Estimated by a model fitted to DFT

Calculations on Au on Ge's site next to interstitial O in zinc-blende SiGe (F-43m) (an ordered alloy) with estimated HSE06 yield a binding energy for (Au_Ge–O_i) (q = -1) formed from Au_Ge (q = -1) + O_i (q = 0) (isolated defects minus complex) of 0.58 eV.
With ML-estimated HSE06, we obtain for Sr substituting for Zr adjacent to a Zr self-interstitial (Sr_Zr–Zr_i) in monoclinic zirconium dioxide (P21/c) a binding energy for (Sr_Zr–Zr_i) (q = 0) formed from Sr_Zr (q = -2) + Zr_i (q = +2) (isolated defects minus complex) of 1.25 eV.
With estimated HSE06, we obtain for Ti substituting for Cu adjacent to Zr substituting for Cu (Ti_Cu–Zr_Cu) in copper(I) oxide (Pn-3m) a binding energy for (Ti_Cu–Zr_Cu) (q = 0) formed from Ti_Cu (q = 0) + Zr_Cu (q = 0) (isolated defects minus complex) of 0.77 eV.
With estimated HSE06, we obtain for Mo substituting for La adjacent to Sr substituting for La (Mo_La–Sr_La) in hexagonal lanthana (P-3m1) a binding energy for Fermi level in the middle of the gap (isolated defects minus complex) of 0.25 eV.
With ML-estimated HSE06, we obtain for Ba substituting for Ga adjacent to Y substituting for Ga (Ba_Ga–Y_Ga) in β-gallium(III) oxide a binding energy for (Ba_Ga–Y_Ga) (q = 0) formed from Ba_Ga (q = 0) + Y_Ga (q = 0) (isolated defects minus complex) of 0.2 eV.
Calculations on Ta substituting for Zr adjacent to Ta substituting for Zr (Ta_Zr–Ta_Zr) in HZO (Pc) (ordered alloy) with ML-predicted HSE06 (remark: shallow levels aren't counted) yield a (3−/4−) defect level above the top of the valence band of 5.43 eV.
With surrogate HSE06, we obtain for Ca substituting for Mo adjacent to Cl substituting for S (Ca_Mo–Cl_S) in 2H-molybdenum disulphide a binding energy for (Ca_Mo–Cl_S) (q = 0) formed from Ca_Mo (q = -1) + Cl_S (q = +1) (isolated defects minus complex) of 1.29 eV.
Calculations on N substituting for O adjacent to a Na interstitial defect (N_O–Na_i) in baddeleyite-type hafnia with surrogate HSE06 yield a binding energy for neutral defects (isolated defects minus complex) of 4.3 eV.
Calculations on Be substituting for Sn adjacent to a Sn vacancy defect (Be_Sn–Vac_Sn) in tetragonal rutile stannic oxide with ML-HSE06 (remark: shallow levels aren't counted) yield a (−/2−) defect level above the top of the valence band of 1.87 eV.
With estimated HSE06, we obtain for Ag at a substitutional site adjacent to B at a substitutional site (Ag_C–B_C) in diamond (carbon) a binding energy for Fermi level at the valence band maximum (isolated defects minus complex) of 3.3 eV.
With estimated HSE06, we obtain for As on Ga's site next to Cd on Ga's site in zinc-blende GaAs (F-43m) a binding energy for (As_Ga–Cd_Ga) (q = +1) formed from As_Ga (q = +2) + Cd_Ga (q = -1) (isolated defects minus complex) of 0.62 eV.
Calculations on Li substituting for Sn adjacent to N substituting for O (Li_Sn–N_O) in α-stannous oxide with ML-predicted HSE06 yield a binding energy for neutral defects (isolated defects minus complex) of 0.41 eV.
Calculations on N substituting for O adjacent to P substituting for O (N_O–P_O) in ceria (cerium dioxide) (Fm-3m) with ML-predicted HSE06 yield a binding energy for (N_O–P_O) (q = +4) formed from N_O (q = -1) + P_O (q = +5) (isolated defects minus complex) of 2.54 eV.
Calculations on Na on Ga's site next to P on Sb's site in zinc-blende GaSb (F-43m) with ML-estimated HSE06 yield a binding energy for (Na_Ga–P_Sb) (q = -2) formed from Na_Ga (q = -2) + P_Sb (q = 0) (isolated defects minus complex) of 0.47 eV.
With ML-estimated HSE06, we obtain for Sc substituting for Mg adjacent to Sr substituting for Mg (Sc_Mg–Sr_Mg) in magnesia a binding energy for neutral defects (isolated defects minus complex) of 0.08 eV.
With ML-estimated HSE06, we obtain for Nb on In's site next to Si on P's site in zinc-blende InP (F-43m) a binding energy for (Nb_In–Si_P) (q = +1) formed from Nb_In (q = +2) + Si_P (q = -1) (isolated defects minus complex) of 0.94 eV.
Calculations on C substituting for N adjacent to F substituting for N (C_N–F_N) in h-boron nitride with ML-predicted HSE06 yield a binding energy for (C_N–F_N) (q = +1) formed from C_N (q = -1) + F_N (q = +2) (isolated defects minus complex) of 2.88 eV.
With ML-predicted HSE06, we obtain for interstitial O next to interstitial vanadium (V, which isn't a vacancy) in diamond-cubic Ge (Fd-3m) (remark: shallow levels aren't counted) a (2+/+) defect level above the top of the valence band of 0.11 eV.
With surrogate HSE06, we obtain for N-vacancy-assisted migration of N-site Se in aluminum nitride (charge state +2) a migration barrier of 4.96 eV.
Calculations on N on F's site next to interstitial vanadium (V, which isn't a vacancy) in CaF2 (Fm-3m) with ML-predicted HSE06 yield a binding energy for (N_F–vanadium_i) (q = +4) formed from N_F (q = +2) + vanadium_i (q = +2) (isolated defects minus complex) of -1.08 eV.
With ML-predicted HSE06, we obtain for Sb on Si's site next to interstitial Na in diamond cubic Si (Fd-3m) a binding energy for (Sb_Si–Na_i) (q = +2) formed from Sb_Si (q = +1) + Na_i (q = +1) (isolated defects minus complex) of -0.39 eV.
With ML-estimated HSE06, we obtain for interstitial Cu next to interstitial Cu in alpha-quartz SiO2 (P3221) (remark: shallow levels aren't counted) a (0/2−) defect level below the bottom of the conduction band of 0.66 eV.
Calculations on Be substituting for Si adjacent to In substituting for Si (Be_Si–In_Si) in 3C-silicon carbide with estimated HSE06 (remark: shallow levels aren't counted) yield a (0/−) defect level above the top of the valence band of 0.51 eV.
With ML-predicted r2SCAN, we obtain for Si-vacancy-assisted migration of Si-site Pd in titanium disilicide (Fddd) (C54) a migration barrier of 1.2 eV.
With ML-estimated HSE06, we obtain for Mg substituting for Ga adjacent to a Mn interstitial defect (Mg_Ga–Mn_i) in gallium(III) nitride (remark: shallow levels aren't counted) a (0/−) defect level above the top of the valence band of 2.87 eV.
Calculations on Co-vacancy-assisted migration of Co-site O in cobalt disilicide (Fm-3m) (fluorite-type) with ML-predicted r2SCAN yield a migration barrier of 2.88 eV.
With estimated r2SCAN, we obtain for Al-vacancy-assisted migration of Al-site B in aluminum a migration barrier of 1.19 eV.
With ML-HSE06, we obtain for a Be interstitial defect adjacent to a Mn interstitial defect (Be_i–Mn_i) in 2H-tungsten diselenide (P63/mmc) a binding energy for (Be_i–Mn_i) (q = 0) formed from Be_i (q = 0) + Mn_i (q = 0) (isolated defects minus complex) of 0.75 eV.
With estimated HSE06, we obtain for Lu on Zr's site next to N on O's site in ZrSiO4 (I41/amd) (remark: shallow levels aren't counted) a (4+/3+) defect level above the top of the valence band of 1.07 eV.
With ML-HSE06, we obtain for As substituting for O adjacent to C substituting for O (As_O–C_O) in cubic scandia (Ia-3) a binding energy for Fermi level at the conduction band minimum (isolated defects minus complex) of -0.17 eV.
Calculations on Ta substituting for Zn adjacent to a Na interstitial defect (Ta_Zn–Na_i) in zinc-blende ZnS (F-43m) with ML-predicted HSE06 (remark: shallow levels aren't counted) yield a (+/0) defect level above the top of the valence band of 2.58 eV.
With ML-estimated HSE06, we obtain for Mn on Cd's site next to a vacancy of Cd in zinc-blende CdTe (F-43m) (remark: shallow levels aren't counted) a (+/0) defect level above the top of the valence band of 0.21 eV.